Estimates, from a fitted model

compound | ML-estimated electrical resistivity [μΩ cm]
Pt0.5Sn0.5CoO2 10.3
HfZrS 66
Sb9Te6S2 131
Ce3Cu23Si11 44.5
Sr2MnSi2 213
LiGeHo 90
Eu0.64Ho0.36P [Fm-3m] 188
Eu2Ga3Rh 106
Hg3Sb2 148
CeC 110
YAs2Pd3 103
BaFeCoP2 72
Co3TbBS 45.3
MgPtP 116
MnCr2Te4 672
KPt4N 51
SrFeNiAs2 96
Pd(MnB)2 99
Al10H9 28.8
MgSn2 26.7
Pt0.94Ni0.06CoO2 4.03
Li13Ga21Pt6 24.1
SrRe2O6 112
Fe0.2Mn1.8Pt 52